Y2Si2Ga (Cmmm) / ML-DFT (r2SCAN) / ε2 at 1.25 eV excluding the intraband (Drude) term: 26.4
intermetallic MgSr6Sn (P4/mmm) / ML-DFT (r2SCAN) / ε2 at 1.25 eV excluding the intraband (Drude) term: 20.2
Ba2Sr4GaSb3 (barium strontium gallium antimonide) (P-4m2) / ML-DFT (r2SCAN) / ε2 at 1.25 eV excluding the intraband (Drude) term: 5.81
AgAu3BAl (P21/m) / ML-DFT (r2SCAN) / ε2 at 1.25 eV excluding the intraband (Drude) term: 35.8